Rough figures, taken from calculations and perturbed at random

1. B1 magnesium oxide, defect pair of a H interstitial and N at the O position (H_i–N_O): approximate hybrid DFT (HSE06) pair binding energy (isolated defects minus complex) for neutral pair from neutral constituents 6.1 eV
2. zircon-type hafnium silicate in No. 141, migration of the Co interstitial, charge state +1, unpaired electrons: 2: approximate hybrid DFT (HSE06) (remark: By the program's test, r2SCAN's top is a crossing of two electronic states, and not a smooth saddle) migration barrier height along [0 0 1] 0.63 eV
3. C (carbon) in No. 227, defect pair of a H interstitial and the vacancy (H_i–V_C): approximate hybrid DFT (HSE06) (remark: v_C–H_i(-3) may not be converged) transition level ε(-3/-2) measured from the VBM 5.58 eV
4. HfZrO4 in Pc, Ti on Hf's site next to interstitial H, an ordered alloy: approximate hybrid DFT (HSE06) transition level ε(0/+1) measured from the VBM 3.17 eV
5. monoclinic hafnia, defect pair of Zr at the Hf position and La at the Hf position (ZrHf–LaHf): approximate hybrid DFT (HSE06) acceptor ionization energy (-1/0) 1.12 eV
6. WSe2 in P63/mmc, Fe migration by the interstitial mechanism, bulk 2H, charge +1, unpaired electrons: 3: approximate hybrid DFT (HSE06) 2D migration barrier in the (0 0 1) plane 0.59 eV
7. garnet YAG in No. 230, migration of the W interstitial, charge state +2, unpaired electrons: 2: approximate hybrid DFT (HSE06) migration barrier in all three dimensions 0.9 eV
8. zircon-type ZrSiO4, defect pair of Y at the Zr position and La at the Zr position (YZr–LaZr): approximate hybrid DFT (HSE06) pair binding energy (isolated defects minus complex) for neutral pair from neutral constituents 0.5 eV
9. monoclinic zirconium dioxide in No. 14, migration of the Sn interstitial, charge state 0: approximate DFT (r2SCAN) migration barrier height along [1 0 1] 1.97 eV
10. anatase titanium dioxide, defect pair of Y at the Ti position and Nb at the Ti position (YTi–NbTi): approximate hybrid DFT (HSE06) pair binding energy (isolated defects minus complex) for Nb_Ti⁺¹ + Y_Ti⁰ -> (Nb_Ti–Y_Ti)⁺¹ 0.21 eV
11. zinc-blende CdTe in F-43m, vacancy of Te next to a vacancy of Te: approximate hybrid DFT (HSE06) pair binding energy (isolated defects minus complex) for E_F at midgap -0.17 eV
12. zinc blende gallium phosphide, defect pair of Si at the Ga position and N at the P position (SiGa–NP): approximate hybrid DFT (HSE06) pair binding energy (isolated defects minus complex) for N_P⁰ + Si_Ga⁺¹ + e⁻ -> (N_P–Si_Ga)⁰ 0.45 eV